Surrogate-model predictions

| compound | system | method | migration barrier [eV] |
|---|---|---|---|
| corundum Al2O3 | Fe–vacancy pair moving on the Al sublattice, charge state -1 | surrogate r²SCAN | 2.66 |